Estimated by a model fitted to DFT

According to surrogate r²SCAN+rVV10, Pm-3m YZn(100) on Pm-3m BaZrO3(110) (remark: this method failed a lab check: work of separation) has a separation work of 2.07 J m-2.